MgCo₂Ga₃ in Cmcm, orthorhombic; ML-r2SCAN; ε2 at 5 eV excluding the intraband (Drude) term: 12
Sc₂Pd₅Ge in P-6m2, hexagonal; ML-r2SCAN; ε2 at 5 eV excluding the intraband (Drude) term: 9
Zr₃Cu₂As₄ in C2/m, monoclinic; ML-r2SCAN+rVV10; ε2 at 5 eV excluding the intraband (Drude) term: 11
Pt₄In₅ in P6₃/mmc, hexagonal; ML-r2SCAN; ε2 at 5 eV excluding the intraband (Drude) term: 6.8